Estimates for ideal, clean interfaces

a rhombohedral RbTmO2 (0001)/orthorhombic Sr2PdO3 (001) stack was studied in estimated r²SCAN+rVV10, where its work of separation equals 0.3 J/m².